Estimated by a model fitted to DFT

compound  functional  remark  work of separation [J/m²]
MnSb(10-11) (P6_3/mmc)/NbAs(101) (I4_1md) stack  ML-predicted r2SCAN+rVV10  -  2.27
NbAu2(10-10) (P6/mmm)/Ta2N(11-2-1) (P-31m) stack  ML-predicted r2SCAN+rVV10  -  4.72
ZnTe(100) (F-43m)/LaAsTe(101) (Pnma) stack  ML-predicted r2SCAN+rVV10  -  0.51
MgPd(111) (Pm-3m)/CoF2(100) (P4_2/mnm) stack  ML-predicted r2SCAN+rVV10  this method failed a lab check: work of separation  1.41